Q: What does an ML model of a dielectric-dependent hybrid with spin–orbit coupling give for the junction between β-AlGaO3 and β-Ga2O3 grown on β-Sc2O3(010) (remark: this method failed a lab check)?
A: The conduction-band edge of the second layer above that of the first layer is -1.1 eV.

Task: estimate the ML model of a dielectric-dependent hybrid with spin–orbit coupling result for the junction between BaSn0.25Ti0.75O3 and Ca0.5Pb0.5Hf0.25Ge0.75O3 grown on SrSnO3(001) (remark: this method failed a lab check).
Answer: conduction-band edge of the second layer above that of the first layer 0.9 eV

Q: What does an ML model of a dielectric-dependent hybrid with spin–orbit coupling give for the junction between β-Al1.25Ga0.75O3 and β-Al0.5In0.25Ga1.25O3 grown on β-Al0.5Ga1.5O3(−201) (remark: this method failed a lab check)?
A: The conduction-band edge of the second layer above that of the first layer is -0.8 eV.

Task: estimate the ML model of a dielectric-dependent hybrid with spin–orbit coupling result for the junction between β-Al0.5Ga1.5O3 and β-Al1.25Ga0.75O3 grown on β-Al0.5In0.5GaO3(−201) (remark: this method failed a lab check).
Answer: conduction-band edge of the second layer above that of the first layer 0.7 eV

Task: estimate the ML model of a dielectric-dependent hybrid with spin–orbit coupling result for K0.5Ag0.5TaO3/Ba0.5Sr0.5Hf0.75Ti0.25O3 on Sr0.5Pb0.5SnO3(001) (remark: this method failed a lab check).
Answer: conduction-band edge of the second layer above that of the first layer 0.7 eV

Q: What does an ML model of a dielectric-dependent hybrid with spin–orbit coupling give for the junction between β-Al0.5In0.25Ga1.25O3 and β-AlIn0.5Ga0.5O3 grown on β-AlIn0.25Ga0.75O3(010) (remark: this method failed a lab check)?
A: The conduction-band edge of the second layer above that of the first layer is -0.2 eV.

Task: estimate the ML model of a dielectric-dependent hybrid with spin–orbit coupling result for Sr0.5Pb0.5ZrO3/La0.5Bi0.5Ga0.25Sc0.75O3 on BaSn0.5Ti0.5O3(001) (remark: this method failed a lab check).
Answer: conduction-band edge of the second layer above that of the first layer -0.5 eV

Task: estimate the ML model of a dielectric-dependent hybrid with spin–orbit coupling result for the junction between CaZrO3 and BaTiO3 grown on BiScO3(001) (remark: this method failed a lab check).
Answer: conduction-band edge of the second layer above that of the first layer -2.2 eV

Q: What does an ML model of a dielectric-dependent hybrid with spin–orbit coupling give for the junction between La0.5Bi0.5LuO3 and CaHfO3 grown on GdScO3(001) (remark: this method failed a lab check)?
A: The conduction-band edge of the second layer above that of the first layer is 1.5 eV.

Q: What does an ML model of a dielectric-dependent hybrid with spin–orbit coupling give for the junction between K0.5Ag0.5Ta0.5Nb0.5O3 and SrTiO3 grown on KTaO3(001) (remark: this method failed a lab check)?
A: The conduction-band edge of the second layer above that of the first layer is 0.3 eV.

Q: What does an ML model of a dielectric-dependent hybrid with spin–orbit coupling give for the junction between β-In0.5Ga1.5O3 and β-Al0.25Ga1.75O3 grown on β-Al0.25In0.25Ga1.5O3(010) (remark: this method failed a lab check)?
A: The conduction-band edge of the second layer above that of the first layer is 0.7 eV.

Task: estimate the ML model of a dielectric-dependent hybrid with spin–orbit coupling result for the junction between K0.5Ag0.5SbO3 and KTaO3 grown on PrScO3(001) (remark: this method failed a lab check).
Answer: conduction-band edge of the second layer above that of the first layer 2.0 eV